Estimates from a network trained on simulations for possibly hypothetical materials (not calculations)

Within ML-r2SCAN+rVV10, amorphous W42H43Si15 at 1.830 g/cm³ (remark: a learned potential made the glass) is found to have an average distance between bonded atoms of 2.181 Å.